Estimated by a model fitted to DFT

At the ML-r2SCAN+rVV10 level, the hexagonal Nb₃Se₄(10-10)/B2 HoRh(100) interface shows a work of separation of 2.44 J/m².